Rough figures, taken from calculations and perturbed at random

With approximate HSE06, we obtain for a vacancy of La next to interstitial H in hexagonal La2O3 (P-3m1) a charge-state transition level (2-/4-) referenced to the VBM of 4.39 eV.
With approximate HSE06, we obtain for a pair made of aluminum replacing hafnium and yttrium replacing hafnium in HfO$_{2}$ (hafnia) (Pca2$_{1}$) (remark: the host may rearrange around Al_Hf–Y_Hf(+1)) a charge-state transition level (1+/0) referenced to the VBM of 0.53 eV.
With approximate HSE06, we obtain for a pair made of carbon replacing oxygen and yttrium replacing zirconium in ordered Hf$_{0.5}$Zr$_{0.5}$O$_{2}$ (Pc) (chemically ordered alloy) (remark: C_O–Y_Zr(+5) has rearranged away from the named sites; C_O–Y_Zr(+5) may not be converged; the host may rearrange around C_O–Y_Zr(+3)) a charge-state transition level (5+/3+) referenced to the VBM of 2.71 eV.
Calculations on Ca on Zr's site next to Sr on Zr's site in monoclinic ZrO2 (P21/c) with approximate HSE06 (remark: the host may rearrange around Ca_Zr–Sr_Zr(-2)) yield a charge-state transition level (2-/4-) referenced to the VBM of 1.66 eV.
Calculations on a pair made of calcium replacing aluminum and a vacancy on the nitrogen sublattice in wurtzite aluminum nitride (P6$_{3}$mc) with approximate HSE06 yield a charge-state transition level (1+/0) referenced to the VBM of 2.48 eV.
With approximate HSE06, we obtain for a pair made of fluorine replacing carbon and the fluorine interstitial in 4H-silicon carbide (P6$_{3}$mc) (remark: at or just beyond a band edge in HSE06) an acceptor ionization energy (0/1-) of 3.35 eV.
With approximate HSE06, we obtain for a pair made of carbon replacing nitrogen and phosphorus replacing nitrogen in wurtzite gallium(III) nitride (P6$_{3}$mc) a charge-state transition level (1+/0) referenced to the VBM of 0.25 eV.
With approximate HSE06, we obtain for a pair made of gallium replacing tin and the hydrogen interstitial in rutile stannic oxide a charge-state transition level (1+/0) referenced to the VBM of 0.35 eV.
With approximate HSE06, we obtain for a pair made of zirconium replacing indium and the fluorine interstitial in cubic indium(III) oxide a charge-state transition level (1+/0) referenced to the VBM of 0.76 eV.
Calculations on a pair made of carbon replacing nitrogen and magnesium replacing boron in hexagonal boron nitride with approximate HSE06 (remark: C_N–Mg_B(-1) has rearranged away from the named sites) yield an acceptor ionization energy (0/1-) of 2.46 eV.
Calculations on a pair made of a vacancy on the aluminum sublattice and a vacancy on the oxygen sublattice in theta-aluminum oxide with approximate HSE06 yield a charge-state transition level (1+/0) referenced to the VBM of 0.79 eV.
Calculations on a pair made of substitutional gallium and substitutional gallium in diamond-cubic germanium (Fd$\bar{3}$m) with approximate HSE06 (remark: Ga_Ge–Ga_Ge(0) may not be converged; Ga_Ge–Ga_Ge(-1) may not be converged) yield an acceptor ionization energy (0/1-) of 0.01 eV.